Predictions of a model fitted to DFT for known or invented materials

Calculations on 53.8B2O3-26.2MgO-20PbO glass (mol%) with ML-DFT (r2SCAN) (remark: a learned potential made the glass) yield a DC dielectric constant of 7.16.
Calculations on LuN(100) (Fm-3m) grown on SnSe2(0001) (P-3m1) with ML-r²SCAN+rVV10 (remark: this method failed a lab check) yield a separation work of 0.76 J/m^2.
With ML-r²SCAN+rVV10, we obtain for InGaN2(110) (Pmc21) [wurtzite (10-10)] grown on BaCO3(100) (Pnma) (remark: this method failed a lab check) a separation work of 1.06 J/m^2.
With ML-DFT (r2SCAN), we obtain for Ta3PdAl2C (Fd-3m) (remark: without LO-TO splitting) a highest Γ-point phonon frequency of 682 cm-1.
With ML-r²SCAN+U, we obtain for Mg14CuInO16 (I212121, no. 24) a bulk elastic modulus of 160 GPa.
Calculations on La0.69Si0.27Y0.04O1.635 glass with ML-DFT (r2SCAN) (remark: a learned potential made the glass) yield a formation energy E_f of -3.47 eV per atom.
With ML-DFT (r2SCAN), we obtain for Li4SiS4 (I-42m) a Tr(κ_L)/3 of the isotopically pure material at room temperature (BTE, r2SCAN functional) of 4.8 W m-1 K-1.
Calculations on the (02-21) surface of Sr2Pt3Pd (R-3m) with ML-DFT (r2SCAN) yield a surface energy σ of 1.14 J/m^2.
Calculations on LaSc0.75Y0.25O3/Ba0.5Pb0.5Zr0.75Hf0.25O3 on SrZr0.5Hf0.5O3(001) with an ML model of a dielectric-dependent hybrid with spin–orbit coupling (remark: this method failed a lab check) yield a conduction-band edge of Ba0.5Pb0.5Zr0.75Hf0.25O3 above that of LaSc0.75Y0.25O3 of -1.64 eV.
With ML-DFT (r2SCAN), we obtain for the Bi7Cu8GeAu16 (0 0 1) surface (Pm, no. 6) a ΔE_ads(H2O) at the r²SCAN level of -0.36 eV.
With ML-DFT (r2SCAN), we obtain for B26Co36Fe25Zr13 glass (remark: a learned potential made the glass; the modulus is about 15% above a fully relaxed glass's) a Young's modulus of 173 GPa.
Calculations on Ac2Nb3Cr3Sn6B2O24 (P1) with ML-DFT (r2SCAN) (remark: without LO-TO splitting) yield a highest Γ-point phonon frequency of 1191 cm-1.